Estimated by a model fitted to DFT

orthorhombic ScGe (111)/tetragonal NbIr (110) interface / ML-predicted r2SCAN+rVV10 / work of separation per unit area 3.34 J m⁻²
orthorhombic Bi2O2S (110)/rhombohedral YOF (0001) interface / ML-predicted r2SCAN+rVV10 / work of separation per unit area 0.29 J m⁻²
cubic PdAs2 (111)/orthorhombic Co2Si (101) interface / ML-predicted r2SCAN+rVV10 / work of separation per unit area 3.07 J m⁻²
cubic Fe3O4 (100)/cubic ZnGa2O4 (100) interface / ML-predicted r2SCAN+rVV10 (remark: this method failed a lab check: work of separation) / work of separation per unit area 2.44 J m⁻²
tetragonal NbTe4 (100)/cubic Rb2O (110) interface / ML-predicted r2SCAN+rVV10 (remark: this method failed a lab check: work of separation) / work of separation per unit area 0.68 J m⁻²
La (111) on top of baddeleyite-structured ZrO2 (−111) / ML-predicted r2SCAN+rVV10 (remark: this method failed a lab check: a work of adhesion's change between two substrates) / interface separation energy 1.54 J m⁻²
cubic Nb3Sn (100)/cubic ScB12 (100) interface / ML-predicted r2SCAN+rVV10 / work of separation per unit area 4.97 J m⁻²
Al (001) on top of HfSiO4 (101) / ML-predicted r2SCAN+rVV10 (remark: this method failed a lab check: a work of adhesion's change between two substrates) / interface separation energy 1.21 J m⁻²